amorphous Ge36S35Hf29
functional: ML-r2SCAN with HSE06's shift
remark: a learned potential made the glass; this method failed a lab check
estimated optical band gap (Tauc): 1.74 eV

amorphous Si29Se34Nb37
functional: ML-r2SCAN+rVV10
remark: a learned potential made the glass
elastic modulus (E): 83 GPa

CaZn3Al4 in P4/mmm
functional: ML-DFT (r2SCAN)
elastic shear modulus: 43.3 GPa

Pt in the Co matrix (T = 550 K)
functional: ML-DFT (r2SCAN)
GB segregation free energy: -0.31 eV